Surrogate-model predictions

Substitutional In on the O sublattice next to an extra, interstitial O atom in bixbyite In2O3 (space group Ia-3) was studied in ML-predicted HSE06, where its binding energy (positive if they attract) (In_O(+5) + O_i(0) → In_O–O_i(+5)) equals 1.65 eV. A complex of one As atom in place of a host Si atom and substitutional F on the Si site at nearest-neighbour separation in silicon was studied in ML-predicted HSE06, where its binding energy (positive if they attract) (Fermi level at the valence band's top) equals 0.2 eV. W on Hf's site next to interstitial vanadium (V, which isn't a vacancy) in monoclinic HfO2 (space group P21/c) was studied in ML-predicted hybrid DFT (HSE06), where its association energy (energy cost of separating the pair) for W_{Hf}⁰ + vanadium_{i}⁰ → (W_{Hf}–vanadium_{i})⁰ equals 0.76 eV. Within ML-estimated HSE06, P replacing a C atom next to an extra, interstitial Cl atom in diamond (C) is found to have a binding energy at E_F = mid-gap of -0.21 eV. Ca on the Sn sublattice directly beside one Fe atom in place of a host Sn atom in rutile SnO2 (space group P42/mnm) was studied in ML-predicted HSE06, where its charge-neutral pair binding energy equals 1.41 eV. Within ML-estimated HSE06, the Fe_i-H_i complex in zinc-blende GaAs (space group F-43m) is found to have a complex binding energy for total charge +1 of 0.43 eV. The V_C-F_i complex in 4H-SiC was studied in ML-estimated HSE06, where its binding energy (positive if they attract) (Fermi level at the valence band's top) equals 1.88 eV. Within estimated HSE06, a complex of a fluorine interstitial and an extra, interstitial gallium atom in wurtzite GaN is found to have a pair binding energy for a Fermi level at the conduction band's bottom of 1.11 eV. The Nb_Ga-Sc_Ga complex in beta-Ga2O3 was studied in ML-estimated HSE06, where its binding energy at E_F = mid-gap equals 0.14 eV. Within ML-predicted HSE06, N replacing an O atom paired with Re replacing a Zn atom in InGaZnO4 (space group P2/m) (an ordered alloy) is found to have a binding energy of the complex formed via N_O(-1) + Re_Zn(+2) → N_O–Re_Zn(+1) of 1.34 eV. Within ML-estimated HSE06, the C_Te-H_i pair in ZnTe (space group F-43m) is found to have a binding energy of the complex formed via C_Te(-2) + H_i(-1) → C_Te–H_i(-3) of -0.08 eV. Within ML-HSE06, a single Mg atom replacing Al immediately neighbouring the Mg_Al substitutional defect in α-Al2O3 is found to have a fixed-charge binding energy (q = -1) of 0.25 eV. Within ML-estimated HSE06, substitutional As on the N site as a nearest neighbour of Mn at a site normally held by Si in β-Si3N4 is found to have a charge-neutral pair binding energy of 1.2 eV. Within surrogate HSE06, a Fe interstitial beside N on the O site in rutile TiO2 is found to have a fixed-charge binding energy (q = 0) of 0.25 eV. Within ML-HSE06, a Mn interstitial beside an extra, interstitial Cl atom in B4 ZnO is found to have an energy lowering upon pairing, Cl_i(+1) + Mn_i(+2) → Cl_i–Mn_i(+3) of -0.73 eV. A complex of a vacancy left by a missing N atom and one As atom in place of a host N atom at nearest-neighbour separation in wurtzite AlN (space group P63mc) was studied in surrogate HSE06, where its binding energy (Fermi level at the conduction band's bottom) equals 1.26 eV.